Estimates, from a fitted model

# ML-estimated total thermal conductivity [W/mK]
InSbS4 is 1.54
Ag0.92Na0.08GaSe2 is 0.71
Li0.86Ag0.14InS2 is 2.14
SrFe0.4Ni1.6As2 is 11.5
Co2SrSe4 (space group #227) is 1.52
TlCO3 (space group #62) is 1.22
Nb0.8265Mo0.0435B2 is 72
BiLiSe2 is 0.81
InGaSe3 is 1.05
Pt3RuNb4Mg3 is 13.1
Re3ClO4 is 5.2
CaNi2P4 is 9.1
CrGeS3 is 3.58
RhReS3 is 6.5
CuHfSb is 16.0
Tm3Al5O12 is 8.9
Cd0.69Sr0.31F2 is 1.98
Cs3P (space group P63/mmc) is 0.492
Cu3P6CO19 is 3.10
BeAs2F12 is 1.96
Cd0.1Mg0.9Te is 2.86
K1.92La0.08SiP2 is 1.71
In3Te2S is 0.80
Ag2MgSiO4 is 1.30